Approximate values from a learned model for known or invented materials (not calculations):

Crystal; Symmetry; Case; Functional; Remark; Result
amorphous 59SiO₂-36BaO-5SrO (mol%); -; -; ML-r2SCAN+rVV10; a learned potential made the glass; Young's modulus of elasticity 54 GPa
Tl₇Sc₉O₂₄; R3̄; at 300 K; ML-r²SCAN; -; lattice thermal conductivity κ_pure of isotopically pure material 3 W/mK